# Approximate values from a learned model for known or invented materials

When amorphous Zn–In–Hf–O (18.8 at.% Zn, 12.5 at.% In, 10.4 at.% Hf and 58.3 at.% O) is calculated with ML-r2SCAN+rVV10 (remark: a learned potential made the glass), the density is 7.16 g/cm3. We ran ML-r2SCAN+rVV10 on Zn₇₃K₂₇ metallic glass (remark: a learned potential made the glass) and found that its density is 4.30 g/cm3. We ran ML-r2SCAN on amorphous Ni73B22Si5 (remark: a learned potential made the glass) and found that its density is 8.13 g/cm3. We ran ML-r2SCAN on amorphous NiSiP (atomic ratio Ni:Si:P = 44:29:27) (remark: a learned potential made the glass) and found that its density is 5.24 g/cm3. We ran ML-r2SCAN+rVV10 on amorphous Ti83Nb17 oxide (remark: a learned potential made the glass) and found that its density is 4.08 g/cm3. When amorphous Si–Al–K–O (24.1 at.% Si, 8.2 at.% Al, 4.8 at.% K and 62.9 at.% O) is calculated with ML-r2SCAN+rVV10 (remark: a learned potential made the glass), the density is 2.27 g/cm3. We ran ML-r2SCAN+rVV10 on amorphous Hf–Ti–Y–O (20.4 at.% Hf, 9.8 at.% Ti, 3.7 at.% Y and 66 at.% O) (remark: a learned potential made the glass) and found that its density is 7.56 g/cm3. We ran ML-r2SCAN on amorphous La43Ti57 (remark: a learned potential made the glass) and found that its density is 5.63 g/cm3. We ran ML-r2SCAN+rVV10 on amorphous SiAsS (atomic ratio Si:As:S = 12:57:31) (remark: a learned potential made the glass) and found that its density is 3.50 g/cm3. We ran ML-r2SCAN on amorphous FeZrAl (atomic ratio Fe:Zr:Al = 56:25:19) (remark: a learned potential made the glass) and found that its density is 6.46 g/cm3. We ran ML-r2SCAN+rVV10 on amorphous Al–Zr–Hf–Y–O–N (25.2 at.% Al, 11.1 at.% Zr, 4.3 at.% Hf, 2.1 at.% Y, 28.7 at.% O and 28.7 at.% N) (remark: a learned potential made the glass) and found that its density is 4.80 g/cm3. When amorphous CoP (atomic ratio Co:P = 95:5) is calculated with ML-r2SCAN (remark: a learned potential made the glass), the density is 8.71 g/cm3. When amorphous NiSi (atomic ratio Ni:Si = 49:51) is calculated with ML-r2SCAN (remark: a learned potential made the glass), the density is 5.99 g/cm3. When amorphous CaCuTi (atomic ratio Ca:Cu:Ti = 43:30:27) is calculated with ML-r2SCAN (remark: a learned potential made the glass), the density is 3.17 g/cm3. When amorphous Ni3CoB is calculated with ML-r2SCAN (remark: a learned potential made the glass), the density is 8.43 g/cm3. When amorphous Mg–Zn–In–O (20.7 at.% Mg, 14.6 at.% Zn, 11.8 at.% In and 52.9 at.% O) is calculated with ML-r2SCAN+rVV10 (remark: a learned potential made the glass), the density is 4.96 g/cm3. We ran ML-r2SCAN+rVV10 on amorphous InGaTe (atomic ratio In:Ga:Te = 38:20:42) (remark: a learned potential made the glass) and found that its density is 5.86 g/cm3. When amorphous GaGeAsSe (atomic ratio Ga:Ge:As:Se = 20:18:19:43) is calculated with ML-r2SCAN+rVV10 (remark: a learned potential made the glass), the density is 4.80 g/cm3. When amorphous NbZrB (atomic ratio Nb:Zr:B = 37:13:50) is calculated with ML-r2SCAN (remark: a learned potential made the glass), the density is 6.85 g/cm3. When amorphous La–Si–Ti–O (19.4 at.% La, 15 at.% Si, 2.2 at.% Ti and 63.4 at.% O) is calculated with ML-r2SCAN+rVV10 (remark: a learned potential made the glass), the density is 4.86 g/cm3. When amorphous Ge45Ti31Si24 oxide is calculated with ML-r2SCAN+rVV10 (remark: a learned potential made the glass), the density is 3.29 g/cm3. When amorphous B–Sr–O (27.6 at.% B, 15.5 at.% Sr and 56.9 at.% O) is calculated with ML-r2SCAN+rVV10 (remark: a learned potential made the glass), the density is 3.30 g/cm3. When amorphous Ta–Nb–La–O (22.6 at.% Ta, 4.9 at.% Nb, 1.4 at.% La and 71 at.% O) is calculated with ML-r2SCAN+rVV10 (remark: a learned potential made the glass), the density is 6.87 g/cm3. We ran ML-r2SCAN+rVV10 on amorphous La–Hf–Si–Ti–O (23.9 at.% La, 7.1 at.% Hf, 4.9 at.% Si, 1.5 at.% Ti and 62.7 at.% O) (remark: a learned potential made the glass) and found that its density is 6.37 g/cm3.